Machine-learning estimates (not simulated directly)

Calculations on Na4Sr2Sn6B9N9Se10S6 (P-6m2) with ML-r²SCAN+rVV10 yield a predicted VBM–CBM gap of 0.79 eV.

With ML-r²SCAN+U, we obtain for Mg4Cu2O7 (C2/m) a predicted VBM–CBM gap of 0.74 eV.

Calculations on neptunium selenide (Np7Se10) (P-1) with ML-r2SCAN yield a predicted VBM–CBM gap of 0.00 eV.

With ML-r2SCAN, we obtain for gold silicide (Au8Si) (I4/mmm) a predicted VBM–CBM gap of 0.00 eV.

With ML-r²SCANh, we obtain for lanthanum protactinium tin oxide (LaPaSnO6) (Pban) a predicted VBM–CBM gap of 4.45 eV.

With ML-r2SCAN, we obtain for intermetallic MgHf2Os (Fm-3m) a predicted VBM–CBM gap of 0.00 eV.

With ML-r2SCAN, we obtain for In40Sb7Se (P321) a predicted VBM–CBM gap of 0.00 eV.

With ML-r2SCAN, we obtain for WRe3OAs7H4 (Pm) a predicted VBM–CBM gap of 0.17 eV.

With ML-r2SCAN, we obtain for LaZr7Sc4Ga4Ru16 (P-6m2) a predicted VBM–CBM gap of 0.00 eV.

Calculations on intermetallic Sc2V3Ru (R-3m) with ML-r2SCAN yield a predicted VBM–CBM gap of 0.00 eV.

Calculations on RbAgS2O3·H2O (Pc) with ML-r2SCAN yield a predicted VBM–CBM gap of 3.02 eV.

With ML-r2SCAN, we obtain for Ti4Nb4AlIn3C3 (P1) a predicted VBM–CBM gap of 0.00 eV.

With ML-r2SCAN, we obtain for intermetallic Hf3Ni (Cmcm) a predicted VBM–CBM gap of 0.00 eV.

With ML-r2SCAN, we obtain for SrZn4In2Ga2Rh4 (R3m) a predicted VBM–CBM gap of 0.00 eV.

Calculations on manganese iron indium sulfide (MnFeInS4) (R-3m) with ML-r2SCAN yield a predicted VBM–CBM gap of 0.00 eV.

Calculations on cobalt aluminum boride (CoAlB) (Amm2) with ML-r2SCAN yield a predicted VBM–CBM gap of 0.00 eV.